tetragonal ORb₂Sb₂Sr₂ in I4/mmm, tetragonal, (001)-oriented surface, from the bulk band edges by ML-r²SCAN+rVV10 → IP 2.09 eV
orthorhombic AlAs₃Ba₃ in Cmce, orthorhombic, (001)-oriented surface, from the bulk band edges by ML-r²SCAN+rVV10 → IP 3.06 eV
AlVReO6 in P42nm, (100) surface, from the bulk band edges by ML-HSE06 → IP 7.52 eV
LiTaTe2 in P63/mmc, (10-10) surface, from the bulk band edges by ML-r2SCAN → IP 4.18 eV
tetragonal IrLa₂O₅ in I4/m, tetragonal, (121)-oriented surface, from the bulk band edges by ML-r2SCAN → IP 4.73 eV
Mn2Te2O5Cl2 in P-4, (110) surface, from the bulk band edges by ML-r2SCAN → IP 6.42 eV
monoclinic Ba₂Cu₃Mn₃O₁₂ in P2₁/c, monoclinic, (011)-oriented surface, from the bulk band edges by ML-HSE06 → IP 6.05 eV
Mg3MoN4 in C2/c, (001) surface, from the bulk band edges by ML-r2SCAN → IP 4.89 eV
trigonal Po₂SeSr₃ in P3̄m1, trigonal, (101̄1)-oriented surface, from the bulk band edges by ML-r²SCAN+rVV10 → IP 4.35 eV
Te2Se in C2, (11-2) surface, from the bulk band edges by ML-r²SCAN+rVV10 → IP 5.02 eV
orthorhombic AgLaSrTe₃ in Cmcm, orthorhombic, (111)-oriented surface, from the bulk band edges by ML-HSE06 → IP 5.20 eV
MgLa4O7 in Pmn21, (100) surface, from the bulk band edges by ML-HSE06 → IP 5.58 eV
monoclinic LiNb₃O₈ in P2₁/c, monoclinic, (112̄)-oriented surface, from the bulk band edges by ML-HSE06 → IP 9.41 eV
orthorhombic NaOH·4H₂O in P2₁2₁2₁, orthorhombic, (110)-oriented surface, from the bulk band edges by ML-HSE06 → IP 7.11 eV
monoclinic GeS₃Si in P2₁/c, monoclinic, (110)-oriented surface, from the bulk band edges by ML-r²SCAN+rVV10 → IP 5.97 eV
orthorhombic LuMo₂O₈Tl in Cmcm, orthorhombic, (130)-oriented surface, from the bulk band edges by ML-HSE06 → IP 8.14 eV
rhombohedral GeO₃Zn in R3̄, rhombohedral, (31̄2̄1)-oriented surface, from the bulk band edges by ML-r²SCAN+U → IP 8.07 eV
triclinic C₂₀H₁₄ClNO₄ in P1̄, triclinic, (010)-oriented surface, from the bulk band edges by ML-r2SCAN → IP 5.44 eV
CsSeSiN in Pnma, (010) surface, from the bulk band edges by ML-HSE06 → IP 4.12 eV
KNaPrSbO5 in P4/nmm, (100) surface, from the bulk band edges by ML-HSE06 (remark: 4f levels left out) → IP 5.16 eV
cubic Al₃Cu₅In₂O₁₀ in Pa3̄, cubic, (221)-oriented surface, from the bulk band edges by ML-HSE06 → IP 5.90 eV
orthorhombic Ca₂S₄Th in Pbam, orthorhombic, (010)-oriented surface, from the bulk band edges by ML-HSE06 → IP 5.82 eV
orthorhombic CdCu₂Se₄Si in Pmn2₁, orthorhombic, (120)-oriented surface, from the bulk band edges by ML-HSE06 → IP 5.47 eV
KTP-type KO₅PV, (010)-oriented surface, from the bulk band edges by ML-r²SCAN+U → IP 4.58 eV